Machine-learning estimates, not calculations

crystal & case & theory & migration barrier [eV] \\
\hline
monoclinic hafnium oxide & Br_i migration, charge state +3 & ML-predicted hybrid DFT (HSE06) & 2.73 \\